# Output of a DFT surrogate (not calculations)

ML-r²SCAN+rVV10 gives La6YS8 [Fm-3m] a Debye-averaged speed of sound of 3.20 km/s.
ML-r²SCAN predicts that Ga<sub>2</sub>YLa<sub>6</sub> [C2/m] has a Debye-averaged speed of sound of 1.85 km/s.
ML-r²SCAN+rVV10 gives C<sub>26</sub>F<sub>36</sub>As<sub>4</sub>O<sub>8</sub>Zn [P-1] a Debye-averaged speed of sound of 1.65 km/s.
ML-r²SCAN gives Sb9Cu2Au [P4/mmm] a Debye-averaged speed of sound of 1.97 km/s.
ML-r²SCAN gives CuSc2S4 [Fd-3m] a Debye-averaged speed of sound of 3.17 km/s.
ML-r²SCAN predicts that ordered Ga<sub>2.5</sub>Al<sub>0.5</sub>Zn<sub>2</sub> [P4/mmm] has a Debye-averaged speed of sound of 1.65 km/s.
ML-r²SCAN+rVV10 gives SrThBr6 [Pmma] a Debye-averaged speed of sound of 1.83 km/s.
ML-r²SCAN+rVV10 gives WS4Br [P-1] a Debye-averaged speed of sound of 1.89 km/s.
ML-r²SCAN gives ZnSrBaGe [F-43m] a Debye-averaged speed of sound of 2.39 km/s.
ML-r²SCAN predicts that AgBiVO5 [P-1] has a Debye-averaged speed of sound of 2.19 km/s.
ML-r²SCAN predicts that GaSc<sub>2</sub>CaO [P4/mmm] has a Debye-averaged speed of sound of 4.53 km/s.
ML-r²SCAN predicts that CoMg<sub>2</sub>Sc<sub>3</sub> [Cmmm] has a Debye-averaged speed of sound of 3.48 km/s.
ML-r²SCAN+rVV10 gives C<sub>14</sub>H<sub>6</sub>La<sub>2</sub>K<sub>2</sub>O<sub>18</sub> [P-1] a Debye-averaged speed of sound of 2.73 km/s.
ML-r²SCAN predicts that LaScGa8P24 [P63/mmc] has a Debye-averaged speed of sound of 4.15 km/s.
ML-r²SCAN predicts that CuLiRbPO<sub>4</sub> [P3<sub>2</sub>] has a Debye-averaged speed of sound of 2.93 km/s.
ML-r²SCAN+rVV10 gives Pb<sub>2</sub>SiSe<sub>6</sub> [C2/c] a Debye-averaged speed of sound of 1.57 km/s.
ML-r²SCAN gives CoFe<sub>2</sub>Lu [R-3m] a Debye-averaged speed of sound of 2.92 km/s.
ML-r²SCAN gives Mo<sub>2</sub>NiVTa [P2<sub>1</sub>/m] a Debye-averaged speed of sound of 3.24 km/s.
ML-r²SCAN gives LuBiO<sub>3</sub> [R-3] a Debye-averaged speed of sound of 2.41 km/s.
ML-r²SCAN predicts that Mg<sub>7</sub>Sr<sub>3</sub>P<sub>4</sub> [C2/m] has a Debye-averaged speed of sound of 3.90 km/s.
ML-r²SCAN+rVV10 gives SnP<sub>2</sub>S<sub>7</sub> [Fddd] a Debye-averaged speed of sound of 2.39 km/s.
ML-r²SCAN gives FeHf<sub>4</sub>Te<sub>4</sub> [I4/m] a Debye-averaged speed of sound of 2.06 km/s.
ML-r²SCAN predicts that samarium palladium boride (SmPd3B2) [P63/mmc] has a Debye-averaged speed of sound of 2.82 km/s.
ML-r²SCAN predicts that Au<sub>2</sub>Ba<sub>8</sub>Ge [I-42d] has a Debye-averaged speed of sound of 1.30 km/s.